Estimates, from a fitted model

For each compound: ML-estimated bandgap [eV]; ML-estimated volume per atom [Å³]; ML-estimated bulk modulus B [gigapascals]
Mo0.8W0.2Te2 = 0.71 25 37
Gd0.46InAg1.75Sb5.29Se11 = 0.95 26 36
SrMgAsF = 1.98 21 55
NaDyTe2 (R-3m) = 2.15 31 31
K0.98Tl0.02CaI3 = 4.75 41 14
K2LaAgCl6 (Fm-3m) = 4.74 30 23
Yb3AlCuSe7 = 1.25 23 62
BeHgSnTe4 = 0.86 31 33